Approximate values: calculated results with some random noise added.

Note on diffusion of Al-site vanadium via Al vacancies in aluminum (Fm3̄m, fcc): vacancy formation energy with approximate DFT-r2SCAN is about 0.9 eV.
In approximate DFT-r2SCAN, the lowest energy found relative to the nearest pair (charge 0, 5.02 Å apart) associated with the F_O-Sc_Zr associate in monoclinic zirconia (P2₁/c) is about 0.21 eV.
What does approximate r2SCAN+rVV10 with HSE06 band edges give for the valence offset (film less substrate) of a film of Sc₂O₃(110) [Ia3̄] on SiO₂(100) [I4̄2d]? about 0.35 eV.
With exchange and correlation described by approximate DFT-HSE06, the transition level below conduction band (0/-1) for the Ga_As-S_As associate in ZB gallium arsenide is 1.17 eV.
For a system consisting of a LaSe(100) [Fm3̄m] contact to SiGe(110) [F4̄3m] (remark: this method failed a lab check: a barrier's change between two metals on one substrate), the approximate r2SCAN+rVV10 with HSE06 band edges electron barrier is 1.39 eV.
If approximate HSE06 + SOC is used for In0.25Al0.75As/InP on InP(110), the resulting hole barrier from the first layer into the second is 0.12 eV.
The segregation energy (from the interior of Si) for Na_i at the Ge/Si(001) heterointerface (at a coverage of 1.69 × 10¹⁴ atoms cm⁻²), according to approximate DFT-r2SCAN, is about -0.3 eV.
If you need the migration barrier (along [1 2 -1]) for Fe migration by the interstitial mechanism in LaAlO3 (R-3c, rhombohedral, charge +3, unpaired electrons: 3), approximate DFT-r2SCAN gives 2.3 eV.
At the approximate dielectric-dependent hybrid + SOC level, the hole barrier from the first layer into the second for the BaSnO₃/SrZr₀.₂₅Hf₀.₇₅O₃ interface (substrate: BaSnO₃(001)) is about 0.19 eV.
[approximate r2SCAN+rVV10 with HSE06 band edges] The hole barrier from the lower sheet into the upper for a bilayer with LaOCl on top of PbBi₂Te₄ (remark: this method failed a lab check: barrier for holes) is about 2.32 eV.
What does approximate DFT-HSE06 give for the top of the highest hop in which the guest moves of diffusion of Hf-site La via Hf vacancies in hafnium oxide (Pca2₁, polar orthorhombic, net charge -5) (remark: The r2SCAN search in 96 sites also met a path whose top is at only about 2.7 eV)? 2.8 eV.
Note on the Si impurity in W at T = 900 K: free energy of segregation to grain boundaries with approximate DFT-r2SCAN is about -1.41 eV.
